Read every value below as a machine-learned estimate of what the stated method would give, not as a calculation or measurement. Some random noise has been added.

Density functional theory with ML-HSE puts the binding energy (positive if they attract) (between neutral defects) for Cu on Ge's site next to Pt on Ge's site in diamond-cubic Ge (Fd-3m) at 0.1 eV.
Note that the ML-HSE incremental binding energy (separate cluster and interstitial minus the combined complex, all neutral) for the complex formed when interstitial W joins a single Sb3V defect in diamond-cubic Ge (Fd-3m) is 1.68 eV.
For reference, the ML-HSE E_bind (> 0 is attractive) for neutral pair from neutral constituents for Be on Si's site next to Cd on Si's site in zinc-blende SiGe (F-43m, an ordered alloy) is 0.79 eV.
Based on ML-HSE, the stepwise interstitial binding energy for the defect in silicon made by adding an extra Zr atom between lattice sites to the SbV complex (remark: all defects neutral) is estimated at 3.27 eV.
Within the ML-HSE approximation, the binding energy for neutral defects (positive means attraction) for chlorine at a substitutional site next to sodium at a substitutional site in α-Ge takes the value 3.0 eV.
In ML-HSE, the interstitial trapping energy associated with an extra B atom between lattice sites bound to a cluster of three Zn substituted next to a vacancy in diamond-cubic Ge (remark: all defects neutral) is 3.20 eV.
The E$_b$ (positive = bound) for neutral defects obtained with ML-HSE for hafnium on the silicon site paired with an oxygen interstitial in zincblende SiGe (an ordered alloy) is 1.3 eV.
Turning to S on Si's site next to interstitial vanadium in diamond cubic Si (Fd-3m), the ML-HSE E$_{b}$ (neutral defects, isolated defects minus complex) amounts to 0.8 eV.
In the ML-HSE description of Pd at an interstitial site attached to a single P4V defect in diamond-cubic Ge, the interstitial binding energy (relative to the existing neutral cluster and a distant neutral interstitial, positive if bound) is 3.0 eV.
